Formula & Symmetry & System & Theory & Remark & Result \\
\hline
ZrC (100)/1L-MoSe2 junction & - & - & ML-r2SCAN+rVV10 with HSE06 band edges & this method failed a lab check & ΦBn 0.3 eV \\
a-Se23As4S73 & - & - & ML-r2SCAN+D3 & a learned potential made the glass & estimated electronic band gap ignoring tail states 2.2 eV \\
Mg2Cu2Ba3As4 & P63/mmc & - & ML-r2SCAN+rVV10 & without LO-TO splitting & highest phonon wavenumber at q = 0 (without LO–TO splitting) 288 1/cm \\
Ir2LaP (0001) surface & P6222 & - & ML-RPBE & - & DFT-RPBE adsorption energy E_ads of H -0.7 eV \\
TaZrSc2P5 & P-1 & - & ML-r2SCAN & - & formation energy per atom -1.3 eV atom⁻¹ \\
GaAs & F-43m & Ga vacancy (VGa), at the defect's most favorable μ limit & ML-r2SCAN+rVV10 with HSE06 band edges & further charges may be stable & formation energy ΔEf with the Fermi level at the center of the bandgap 2.3 eV \\
Ca5O6H2 & P-3m1 & - & ML-r2SCAN+rVV10 & - & effective mass of electrons 0.9 mₑ \\
a-Hf0.49Si0.35La0.16O0.768N0.768 & - & - & ML-r2SCAN+rVV10 & a learned potential made the glass & ρ 7.1 g/cm³ \\
Pt4La2Sb3P & P-4m2 & - & ML-r2SCAN & - & intraband plasma frequency 3.7 eV \\
Ga2In4Y & P42/mnm & - & ML-r2SCAN & - & intraband plasma frequency 4.8 eV \\
Pd4AlTiGe2 (100) surface & Amm2 & - & ML-r2SCAN & - & specific surface energy 1.4 J/m² \\
two-layer Ta3IrS8 slab & - & - & ML-r2SCAN+rVV10 & this method failed a lab check & W_sep 0.34 J/m² \\
BaScAgSe2S & Cmcm & (001) surface, from the bulk band edges & ML-r2SCAN+rVV10 & - & ionization potential (IP) 4.5 eV \\
Pd & Fm-3m & dilute Cu solute & ML-r2SCAN & - & enthalpy of dissolution of the solute from its elemental form -0.2 eV \\
V2TbK2RbO8 (0001) surface & P-3m1 & - & ML-r2SCAN+rVV10 & 4f levels left out & ionization potential (IP) 6.3 eV \\
amorphous 84.9SiO2–7.5P2O5–7.5MgO (mol%) & - & - & ML-r2SCAN+rVV10 & a learned potential made the glass & modulus of elasticity 65 GPa \\
ZrAs2 & Cmcm & (041) surface & an ML model of the study of adsorption in HSE06+D4 (starting from r2SCAN's structures) & - & HSE06+D4 adsorption energy of oxygen -0.4 eV \\
amorphous Sb65Ge18Y17 & - & - & ML-r2SCAN with HSE06's shift & a learned potential made the glass; this method failed a lab check & estimated Tauc optical gap 0.6 eV \\
Bi2PdIn & P3m1 & - & ML-r2SCAN+rVV10 & - & formation energy per atom -0.2 eV atom⁻¹ \\
Al2NaSb2 (10-11) surface & R-3m & - & ML-r2SCAN+rVV10 & - & electron work function 4.0 eV \\
Y2ZrS5 & Pnma & - & ML-r2SCAN & - & effective mass of electrons 0.8 mₑ \\
TiZrO4 & I41/a & pair of Zr_Ti and Ti_Zr antisite defects, charge: 0 & ML-r2SCAN & - & site-exchange energy for two neighboring atoms 1.2 eV \\
K2MgF4 & I4/mmm & - & ML-r2SCAN & - & effective hole mass 7 mₑ \\
Pb (111) bonded to Si3N4 (10−10) (α-silicon nitride type) & - & - & ML-r2SCAN+rVV10 with HSE06 band edges & - & ΦBn 4.1 eV \\
In2MgS4 & P-3m1 & - & ML-r2SCAN+rVV10 & - & bulk modulus B0 40 GPa \\
SnIr5Ta2 & Pbam & - & ML-r2SCAN & - & estimated bandgap 0.0 eV \\
Ca2ZrVSn2MoO11 & P-1 & - & ML-r2SCAN+U & - & effective mass of electrons 5 mₑ \\
AlLu3 & Pnma & - & ML-r2SCAN+rVV10 & - & shear modulus G 36 GPa \\
K4Rb5InB2As6 & P-4 & - & ML-r2SCAN+rVV10 & - & formation energy per atom -0.5 eV atom⁻¹ \\
rhombohedral NiS (11-20) with a hexagonal NdGa2 (10-11) overlayer & - & - & ML-r2SCAN+rVV10 & this method failed a lab check & ideal work of separation 2.1 J/m² \\
hexagonal In2Se3 (10-10)/tetragonal CuGaS2 (110) interface & - & - & ML-r2SCAN+rVV10 with HSE06 band edges & - & Ev(In2Se3) - Ev(CuGaS2) -0.5 eV \\
Ag2SiTe3 & P21/c & Te vacancy (VTe), at the defect's most favorable μ limit & ML-r2SCAN with HSE06 band edges & further charges may be stable & formation energy ΔEf with the Fermi level at the center of the bandgap 1.3 eV \\